Estimates, from a fitted model

# ML-estimated Young's modulus [GPa]; ML-estimated thermal conductivity [W m⁻¹ K⁻¹]; ML-estimated average atomic volume [Å³/atom]; ML-estimated ΔH_f [eV/at.]
Cr0.38Mo0.62B2, 438, 37, 8.29, -0.39
W3O2, 302, 12, 12.30, -0.76
Ce4N2O3, 150, 2.5, 16.38, -2.9
PrAl0.9Si1.1, 140, 4.0, 21.5, -0.71
ZrNbTaTiVC5, 463, 16, 11.02, -0.8
Ta0.5Zr0.5O, 285, 16, 12.55, -2.7
Cr2Sb, 114, 10, 16.31, -0.03
FeN0.8918Pd0.0182, 183, 24, 9.79, -0.20